InAs/Al0.875Ga0.125As0.3125Sb0.6875 heterostructure, strained to InAs (001) by ML-HSE06+SOC (remark: this method failed a lab check) => hole barrier from InAs into Al0.875Ga0.125As0.3125Sb0.6875 -0.15 eV
In0.125Ga0.875As0.25Sb0.75/InxGa1−xAs (x = 0.875) heterostructure, strained to InP (001) by ML-HSE06+SOC (remark: this method failed a lab check) => hole barrier from In0.125Ga0.875As0.25Sb0.75 into In0.875Ga0.125As 0.58 eV
In0.75Al0.25P0.5Sb0.5/InxGa1−xSb (x = 0.125) heterostructure, strained to Al0.9375Ga0.0625Sb (001) by ML-HSE06+SOC (remark: this method failed a lab check) => hole barrier from In0.75Al0.25P0.5Sb0.5 into In0.125Ga0.875Sb -0.47 eV
ZnxCd1−xTe (x = 0.0625)/Hg0.375Cd0.625S0.25Te0.75 heterostructure, strained to CdTe (001) by ML-HSE06+SOC (remark: this method failed a lab check) => hole barrier from Zn0.0625Cd0.9375Te into Hg0.375Cd0.625S0.25Te0.75 -0.12 eV
AlxGa1−xAs (x = 0.8125)/GaAs1−xSbx (x = 0.3125) heterostructure, strained to InP (001) by ML-HSE06+SOC (remark: this method failed a lab check) => hole barrier from Al0.8125Ga0.1875As into GaAs0.6875Sb0.3125 -0.65 eV
InxGa1−xAs (x = 0.875)/Ge heterostructure, strained to GaAs (001) by ML-HSE06+SOC (remark: this method failed a lab check) => hole barrier from In0.875Ga0.125As into Ge -0.23 eV
ZnS1−xTex (x = 0.375)/Si heterostructure, strained to Al0.3125Ga0.6875P (001) by ML-HSE06+SOC (remark: this method failed a lab check) => hole barrier from ZnS0.625Te0.375 into Si -0.02 eV
Cd0.3125Mg0.6875Se/InP on InP(001) by ML-HSE06+SOC (remark: this method failed a lab check) => hole barrier from Cd0.3125Mg0.6875Se into InP -0.92 eV
MgS1−xTex (x = 0.6875)/AlxGa1−xAs (x = 0.5625) heterostructure, strained to GaAs (001) by ML-HSE06+SOC (remark: this method failed a lab check) => hole barrier from MgS0.3125Te0.6875 into Al0.5625Ga0.4375As -0.23 eV
In0.375Ga0.625As0.375Sb0.625/Hg0.6875Mg0.3125Se0.8125Te0.1875 heterostructure, strained to In0.5Al0.5As0.625P0.375 (110) by ML-HSE06+SOC (remark: this method failed a lab check) => hole barrier from In0.375Ga0.625As0.375Sb0.625 into Hg0.6875Mg0.3125Se0.8125Te0.1875 0.85 eV
Hg0.6875Mg0.3125Se0.625Te0.375/CdSe1−xTex (x = 0.3125) heterostructure, strained to CdTe (110) by ML-HSE06+SOC (remark: this method failed a lab check) => hole barrier from Hg0.6875Mg0.3125Se0.625Te0.375 into CdSe0.6875Te0.3125 0.17 eV
AlP1−xSbx (x = 0.9375)/In0.125Al0.5Ga0.375Sb heterostructure, strained to In0.125Ga0.875Sb (001) by ML-HSE06+SOC (remark: this method failed a lab check) => hole barrier from AlP0.0625Sb0.9375 into In0.125Al0.5Ga0.375Sb -0.27 eV
AlxGa1−xP (x = 0.875)/GaP heterostructure, strained to Zn0.625Cd0.375Se (001) by ML-HSE06+SOC (remark: this method failed a lab check) => hole barrier from Al0.875Ga0.125P into GaP -0.49 eV
GaSb/In0.5Al0.5P0.4375Sb0.5625 on GaSb(110) by ML-HSE06+SOC (remark: this method failed a lab check) => hole barrier from GaSb into In0.5Al0.5P0.4375Sb0.5625 0.53 eV
In0.6875Ga0.3125As0.8125P0.1875/AlP1−xSbx (x = 0.5625) heterostructure, strained to InP (001) by ML-HSE06+SOC (remark: this method failed a lab check) => hole barrier from In0.6875Ga0.3125As0.8125P0.1875 into AlP0.4375Sb0.5625 0.01 eV
In0.0625Al0.9375As0.875Sb0.125/AlAs1−xSbx (x = 0.125) heterostructure, strained to GaAs (001) by ML-HSE06+SOC (remark: this method failed a lab check) => hole barrier from In0.0625Al0.9375As0.875Sb0.125 into AlAs0.875Sb0.125 0.05 eV
AlxGa1−xN (x = 0.25)/MgxZn1−xO (x = 0.375) heterostructure, strained to GaN (0001) by ML-HSE06+SOC (remark: this method failed a lab check) => hole barrier from Al0.25Ga0.75N into Mg0.375Zn0.625O 0.09 eV
Al0.375Ga0.625As0.0625P0.9375/AlAs heterostructure, strained to GaAs (001) by ML-HSE06+SOC (remark: this method failed a lab check) => hole barrier from Al0.375Ga0.625As0.0625P0.9375 into AlAs 0.08 eV
Si1−xGex (x = 0.6875)/Si1−xGex (x = 0.59375) heterostructure, strained to Si0.6875Ge0.3125 (001) by ML-HSE06+SOC (remark: this method failed a lab check) => hole barrier from Si0.3125Ge0.6875 into Si0.40625Ge0.59375 0.10 eV
CdS1−xTex (x = 0.25)/AlxGa1−xAs (x = 0.5) heterostructure, strained to GaAs (001) by ML-HSE06+SOC (remark: this method failed a lab check) => hole barrier from CdS0.75Te0.25 into Al0.5Ga0.5As -0.31 eV
GaAs/ZnS0.125Se0.8125Te0.0625 on GaAs(001) by ML-HSE06+SOC (remark: this method failed a lab check) => hole barrier from GaAs into ZnS0.125Se0.8125Te0.0625 0.79 eV
AlAs0.125Sb0.875/In0.4375Ga0.5625Sb on GaAs(001) by ML-HSE06+SOC (remark: this method failed a lab check) => hole barrier from AlAs0.125Sb0.875 into In0.4375Ga0.5625Sb -0.70 eV
InxGa1−xN (x = 0.125)/AlxGa1−xN (x = 0.9375) heterostructure, strained to GaN (10−10) by ML-HSE06+SOC (remark: this method failed a lab check) => hole barrier from In0.125Ga0.875N into Al0.9375Ga0.0625N 0.70 eV
Si1−xGex (x = 0.25)/Si1−xGex (x = 0.625) heterostructure, strained to Ge0.9Sn0.1 (001) by ML-HSE06+SOC (remark: this method failed a lab check) => hole barrier from Si0.75Ge0.25 into Si0.375Ge0.625 -0.17 eV
CdS/InAs on InAs(001) by ML-HSE06+SOC (remark: this method failed a lab check) => hole barrier from CdS into InAs -1.16 eV
CdS0.375Se0.5625Te0.0625/ZnSe1−xTex (x = 0.625) heterostructure, strained to Ge (110) by ML-HSE06+SOC (remark: this method failed a lab check) => hole barrier from CdS0.375Se0.5625Te0.0625 into ZnSe0.375Te0.625 -0.60 eV
InP/CdS0.1875Se0.3125Te0.5 heterostructure, strained to InP (001) by ML-HSE06+SOC (remark: this method failed a lab check) => hole barrier from InP into CdS0.1875Se0.3125Te0.5 -0.33 eV
In0.5625Ga0.4375As0.875P0.125/Hg0.4375Mg0.5625Se on In0.8125Al0.1875As(001) by ML-HSE06+SOC (remark: this method failed a lab check) => hole barrier from In0.5625Ga0.4375As0.875P0.125 into Hg0.4375Mg0.5625Se 0.89 eV
GaAs1−xSbx (x = 0.8125)/MgSe1−xTex (x = 0.125) heterostructure, strained to InP (001) by ML-HSE06+SOC (remark: this method failed a lab check) => hole barrier from GaAs0.1875Sb0.8125 into MgSe0.875Te0.125 2.09 eV
GaAs/InxGa1−xAs (x = 0.5625) heterostructure, strained to In0.375Al0.625As (001) by ML-HSE06+SOC (remark: this method failed a lab check) => hole barrier from GaAs into In0.5625Ga0.4375As 0.06 eV
In0.125Al0.6875Ga0.1875As0.875P0.125/GaP heterostructure, strained to GaAs (001) by ML-HSE06+SOC (remark: this method failed a lab check) => hole barrier from In0.125Al0.6875Ga0.1875As0.875P0.125 into GaP -0.12 eV
GaSb/Al0.875Ga0.125Sb on In0.375Al0.625As(001) by ML-HSE06+SOC (remark: this method failed a lab check) => hole barrier from GaSb into Al0.875Ga0.125Sb 0.41 eV